| Formula | Space group | Theory | Elastic constant (C44) [GPa] |
|---|---|---|---|
| orthorhombic MgBaSnO4 | #74 | ML-r2SCAN+U | 56.8 |
| orthorhombic Ba3Rh2Ag2Ge4 | #71 | ML-r2SCAN | 27.9 |
| monoclinic SrHf4O8 | #12 | ML-r2SCAN+U | 35.0 |
| orthorhombic Ba4Hf3O10 | #64 | ML-r2SCAN | 50.2 |
| orthorhombic Ba2Ga3Ge | #25 | ML-r2SCAN | 33.6 |
| hexagonal Zr4V3InC2S10 | #187 | ML-r2SCAN | 25.6 |
| tetragonal Ti7Ge2Sb | #139 | ML-r2SCAN | 72.3 |
| monoclinic TiNbO4 | #8 | ML-r2SCAN+U | 68.4 |